At the ML-r2SCAN+rVV10 level, the PtCrSe5 homobilayer (remark: this method failed a lab check) shows a reversible work of separation per unit interface area of 0.391 J m-2. According to ML-r²SCAN, VIr on Cd2SeTe(001) has a specific interfacial energy of 1.30 J m-2. At the ML-r²SCAN level, Mg2HfAg [P4/mmm] shows a plasma energy of 4.69 eV. According to ML-r2SCAN+U, Li4Ni5Co3O16 [Cm] (remark: without LO-TO splitting) has a highest optical phonon frequency at Γ of 678 cm^-1. According to ML-r²SCAN, AgRhAu18 [Pmm2] has a shear elastic modulus of 23.2 GPa. At the ML-HSE06 with spin–orbit coupling level, In0.4375Ga0.5625Sb/AlSb on InAs0.25P0.75(001) (remark: this method failed a lab check) shows a valence-band offset (first layer minus the second layer) of 0.61 eV. According to ML-r²SCAN, Sr3Sc2Ge3O12 garnet has an optical permittivity ε_opt of 3.53. At the ML-r2SCAN with HSE06 band edges level, a chromium atom occupying a copper lattice site in BaCuScS3 [Cmcm] (remark: further charges may be stable) shows a (+/0) thermodynamic transition level above the valence band edge of 1.10 eV. At the ML-HSE06 level, interstitial gallium in SrGa2S4 [Fddd] (remark: further charges may be stable) shows a (+/0) thermodynamic transition level above the valence band edge of 3.26 eV. According to ML-r2SCAN+rVV10, Fr2AgAuBr6 [I4/mmm] has a m_h of 0.304 m₀. At the ML-r2SCAN+rVV10 with HSE06 band edges level, an indium atom occupying a cadmium lattice site in Li2CdSiTe4 [I-42m] (at the allowed chemical potentials that minimize its formation energy) (remark: further charges may be stable) shows a midgap formation energy of 0.36 eV. According to ML-r2SCAN+rVV10, K3AlBi2 [Ibam] has a m_h of 1.53 m₀.